Estimates from a network trained on simulations

ML-r2SCAN+rVV10 with HSE06 band edges run on NaLi₂AsS₄ (I4̄2m), V_As defect, growth conditions most conducive to defect formation (remark: further charges may be stable) finished: formation energy with the Fermi level at midgap = 2.20 eV
an ML model of the study of adsorption in HSE06 (starting from r2SCAN's structures) run on Ti₃Ag₂Ge₃ (P4/mmm), (112) slab finished: hydrogen adsorption energy calculated with the HSE06 hybrid functional = -0.71 eV
ML-r2SCAN+rVV10 run on NbS₂–ML BiOI interface finished: energy per unit area to separate the interface into unrelaxed slabs = 0.25 J m-2
ML-r2SCAN+rVV10 run on Hg₂In₄Sb₅Se (Cm) finished: shear modulus μ = 15.2 GPa
ML-r2SCAN+rVV10 run on InSb₂Te₄ (R3̄m) finished: formation energy per atom = -0.18 eV per atom
ML-r2SCAN run on LiSO₃ (R3̄) finished: shear modulus μ = 18.8 GPa
ML-r2SCAN+rVV10 run on Sb(0001) on Y2SiO5(−111) (X2 oxyorthosilicate structure) (remark: this method failed a lab check) finished: interfacial cleavage energy = 0.42 J m-2
ML-r2SCAN+rVV10 run on amorphous BSrOx (B:Sr = 69:31) (remark: a learned potential made the glass) finished: Young's modulus = 51.1 GPa
ML-r2SCAN+rVV10 run on Cd(0001)–ML WS₂ interface finished: energy per unit area to separate the interface into unrelaxed slabs = 0.44 J m-2
ML-r2SCAN run on Sr₃Zr₃MnCuO₁₂ (Pna2₁) finished: mh = 6.4 m_e
ML-PBEsol run on NbMoO₂ (Pmn2₁) finished: bulk modulus B0 = 243 GPa
ML-r2SCAN+rVV10 run on I41/a ZrGeO4(001) on P6422 TaSi2(0001) (remark: this method failed a lab check) finished: work of separation (WoS) = 1.89 J m-2
ML-r2SCAN+rVV10 run on monolayer α-In2Se3 (tetrahedral In down) on 1T-TaS2 finished: energy per unit area to separate the interface into unrelaxed slabs = 0.25 J m-2
ML-r2SCAN+rVV10 run on amorphous Y-Ca-O-N (cation ratio Y:Ca = 86:14, N/(N+O) = 0.81) (remark: a learned potential made the glass) finished: formation energy E_f = -1.96 eV per atom
ML-r2SCAN+rVV10 run on amorphous Zn-In-Sn-O (cation ratio Zn:In:Sn = 61:26:13) (remark: a learned potential made the glass) finished: formation energy E_f = -1.65 eV per atom
ML-r2SCAN run on GdFe₄P₁₂ (Im3̄), iron–gadolinium anti-site defect pair, charge: 0 finished: energy required to interchange two atoms on nearby lattice sites = 6.37 eV